These calculated values have been blurred a little, so none is exact

compound & space group & system & theory & remark & result \\
\hline
wurtzite aluminium nitride & P6$_{3}$mc & complex formed by an Al monovacancy and a H interstitial & approximate HSE06 & - & transition level above valence band (-1/-2) 2.46 eV \\
ZB gallium monoarsenide & - & complex formed by an As-on-Ga antisite defect and a C atom occupying an As lattice site & approximate HSE06 & - & binding energy (positive if they attract) (As_Ga(+2) + C_As(-1) → As_Ga–C_As(+1)) 0.67 eV \\
ferroelectric orthorhombic hafnium(IV) oxide & - & complex formed by an Al atom occupying a Hf lattice site and a Si atom occupying a Hf lattice site & approximate HSE06 & - & binding energy (positive if they attract) (Al_Hf(-1) + Si_Hf(-2) → Al_Hf–Si_Hf(-3)) 0.65 eV \\
alpha-quartz silicon(IV) oxide & P3$_{2}$21 & complex formed by an Al atom occupying a Si lattice site and a C atom occupying a Si lattice site & approximate HSE06 & - & binding energy (positive if they attract) (Al_Si(0) + C_Si(0) → Al_Si–C_Si(0)) 1.21 eV \\
diamond cubic elemental silicon & - & complex formed by substitutional Ga and substitutional Se & approximate HSE06 & at or just beyond a band edge in HSE06 & transition level above valence band (0/-1) 1.21 eV \\
alpha-gallium mononitride & - & complex formed by an As atom occupying a N lattice site and a C atom occupying a N lattice site & approximate HSE06 & - & transition level above valence band (+2/+1) 0.06 eV \\
InGaZnO$_{4}$ (indium gallium zinc oxide) & P2/m & complex formed by a Sn atom occupying an In lattice site and a Ga monovacancy, ordered alloy phase & approximate HSE06 & - & transition level above valence band (-1/-2) 1.53 eV \\
cubic aluminium arsenide & - & Si atom occupying an Al lattice site & approximate HSE06 & at or just beyond a band edge in HSE06 & transition level above valence band (+1/-1) 1.85 eV \\